These calculated values have been blurred a little, so none is exact.

Approximate r2SCAN with HSE06 band edges | a LaPd3 contact to 6H-SiC(000-1) (remark: this method failed its lab check) | n-type Schottky barrier | about 2.19 eV
Turning to a V2AlC contact to Ga2AsSb(110) (remark: this method failed its lab check), the approximate r2SCAN with HSE06 band edges n-type Schottky barrier amounts to 0.32 eV.
For the n-type Schottky barrier of TaN on InP(110) (remark: this method failed a lab check: a barrier's change between two contacts on one III–V crystal; this method failed a lab check: a barrier's change between two nitrides or other such compounds on Si or Ge), approximate r2SCAN with HSE06 band edges yields 0.23 eV.
As for a LaSi contact to 3C-SiC(110) (remark: this method failed its lab check), the n-type Schottky barrier with approximate r2SCAN with HSE06 band edges comes out at about 0.5 eV.
Q: What is the approximate r2SCAN+rVV10 with HSE06 band edges n-type Schottky barrier for MnAl(101) on Rb2Te(110) (remark: this method failed a lab check: a barrier's change between two metals on one substrate)? A: 0.6 eV.
Result for Cmcm NbB(001) on P-3m1 Pd3P2S8(0001) (remark: this method failed a lab check: a barrier's change between two metals on one substrate), approximate r2SCAN+rVV10 with HSE06 band edges level, n-type Schottky barrier: 0.9 eV.
Applied to the 4H-SiC–Zr0.9Al0.1O1.95 interface (remark: a learned potential made the glass; this method failed a lab check: barrier for electrons), approximate r2SCAN with hybrid band edges gives the conduction band step from 4H-SiC to Zr0.9Al0.1O1.95 as 0.28 eV.
For the Si–La2Si2O7 interface (remark: a learned potential made the glass; this method failed its lab check), the conduction band step from Si to La2Si2O7 expected from approximate r2SCAN with hybrid band edges is 2.8 eV.
Note on the 4H-SiC–Zn0.9Ga0.1O1.05 interface (remark: a learned potential made the glass; this method failed a lab check: barrier for electrons): conduction band step from 4H-SiC to Zn0.9Ga0.1O1.05 with approximate r2SCAN with hybrid band edges is about -1.7 eV.
The approximate r2SCAN with hybrid band edges value of the conduction band step from AlGaAs2 to Si0.7Ta0.3O2.15 for the AlGaAs2–Si0.7Ta0.3O2.15 interface (remark: a learned potential made the glass; this method failed its lab check) is about 0.71 eV.
According to approximate r2SCAN+rVV10 with HSE06 band edges, the n-type Schottky barrier for Pt3Ge(101) on AlF3(0001) (remark: this method failed a lab check: a barrier's change between two metals on one substrate) equals 5.1 eV.
